1. Cu₃Ca₂Ge in No. 194: ML-r²SCAN hyperbolic spectral bandwidth Δ(ħω) 0.000 eV
2. Ir₂Ni₃Mg₄Y₂ in No. 129: ML-r²SCAN hyperbolic spectral bandwidth Δ(ħω) 0.000 eV
3. Sc₃RuCu₂ in No. 194: ML-r²SCAN hyperbolic spectral bandwidth Δ(ħω) 0.000 eV
4. Li₃Y₂Si₄ in No. 139: ML-r²SCAN hyperbolic spectral bandwidth Δ(ħω) 0.000 eV
5. YIn3Ir in Pmmn: ML-r²SCAN hyperbolic spectral bandwidth Δ(ħω) 0.000 eV
6. Ag₃Zr₅Hf in No. 193: ML-r²SCAN hyperbolic spectral bandwidth Δ(ħω) 0.000 eV
7. IrCaGe in No. 109: ML-r²SCAN hyperbolic spectral bandwidth Δ(ħω) 0.000 eV
8. Al₂Mn₉Sr in No. 141: ML-r²SCAN hyperbolic spectral bandwidth Δ(ħω) 0.000 eV
9. RhCuSr₂N₂ in No. 47: ML-r²SCAN hyperbolic spectral bandwidth Δ(ħω) 1.091 eV
10. SnHfPd₂ in No. 59: ML-r²SCAN hyperbolic spectral bandwidth Δ(ħω) 0.000 eV
11. Y₅ScSe₆ in No. 71: ML-r²SCAN+rVV10 hyperbolic spectral bandwidth Δ(ħω) 0.000 eV
12. Ga₃ZnMo₂Ca₂ in No. 8: ML-r²SCAN hyperbolic spectral bandwidth Δ(ħω) 0.000 eV
13. AuCo₂Nb₂ in No. 127: ML-r²SCAN hyperbolic spectral bandwidth Δ(ħω) 0.000 eV
14. Pt₅IrZn₃Al₉Y₆ in No. 189: ML-r²SCAN hyperbolic spectral bandwidth Δ(ħω) 0.000 eV
15. CaLaAl2CoSnGe in Cmc21: ML-r²SCAN hyperbolic spectral bandwidth Δ(ħω) 0.000 eV
16. ScY₄Te₂ in No. 63: ML-r²SCAN hyperbolic spectral bandwidth Δ(ħω) 0.000 eV